# Values estimated by a neural network for known or invented materials (not calculations)

a Nb4N5/germanium(110) Schottky contact was studied in ML-r²SCAN with HSE06 band edges (remark: this method failed a lab check), where its Schottky barrier to the conduction band equals 0.68 eV.

Within ML-r²SCAN, Fe69H31 glass (density 1.435 g/cm³) (remark: a learned potential made the glass) is found to have a static relative permittivity εr of 10.6.